Approximate values from a learned model for materials that may not exist:

trigonal PtSe2(0001) on cubic ZnGa2O4(100) / ML-r²SCAN+rVV10 with HSE06 band edges (remark: this method failed a lab check) / barrier height ΦBn 0.7 eV
tetragonal TaNi2(110) on hexagonal CaP(10-10) / ML-r²SCAN+rVV10 with HSE06 band edges (remark: this method failed a lab check) / barrier height ΦBn 0.3 eV
hexagonal AuSn(10-10) on cubic Cu3TaTe4(100) / ML-r²SCAN+rVV10 with HSE06 band edges (remark: this method failed a lab check) / barrier height ΦBn 0.7 eV
cubic Ag(111) on cubic CaS(100) / ML-r²SCAN+rVV10 with HSE06 band edges (remark: this method failed a lab check) / barrier height ΦBn 1.0 eV
Fm-3m Pt(100) on F-43m CdTe(111)B / ML-r²SCAN+rVV10 with HSE06 band edges (remark: this method failed a lab check) / barrier height ΦBn 0.6 eV
hexagonal Ti2GaN(0001) on orthorhombic SiSe2(010) / ML-r²SCAN+rVV10 with HSE06 band edges (remark: this method failed a lab check) / barrier height ΦBn 1.4 eV
cubic HoAs(100) on 6H SiC(10-10) / ML-r²SCAN+rVV10 with HSE06 band edges (remark: this method failed a lab check; 4f levels left out) / barrier height ΦBn 1.6 eV
rhombohedral Bi4Se3(0001) on orthorhombic GaO2H(100) / ML-r²SCAN+rVV10 with HSE06 band edges (remark: this method failed a lab check) / barrier height ΦBn 1.2 eV
monoclinic ZrTe3(10-1) on trigonal MgBe2N2(10-11) / ML-r²SCAN+rVV10 with HSE06 band edges (remark: this method failed a lab check) / barrier height ΦBn 4.7 eV
Pm-3m PrHg(100) on Fm-3m MgO(100), fit 2 / ML-r²SCAN+rVV10 with HSE06 band edges (remark: this method failed a lab check; 4f levels left out) / barrier height ΦBn 2.1 eV
cubic Al(111) on orthorhombic FeP2(010) / ML-r²SCAN+rVV10 with HSE06 band edges (remark: this method failed a lab check) / barrier height ΦBn 0.3 eV
tetragonal FeNi(100) on cubic BeS(110) / ML-r²SCAN+rVV10 with HSE06 band edges (remark: this method failed a lab check) / barrier height ΦBn 1.6 eV
hexagonal SrAg5(11-21) on monoclinic Ga2O3(100) / ML-r²SCAN+rVV10 with HSE06 band edges (remark: this method failed a lab check) / barrier height ΦBn 0.1 eV
hexagonal Ti2AlN(0001) on KBr(110) (Pm-3m) / ML-r²SCAN+rVV10 with HSE06 band edges (remark: this method failed a lab check) / barrier height ΦBn 0.7 eV
cubic CuAu3(111) on rhombohedral WS2(0001) / ML-r²SCAN+rVV10 with HSE06 band edges (remark: this method failed a lab check) / barrier height ΦBn 0.6 eV
cubic YB12(111) on orthorhombic Ba3GeO(010) / ML-r²SCAN+rVV10 with HSE06 band edges (remark: this method failed a lab check) / barrier height ΦBn 0.9 eV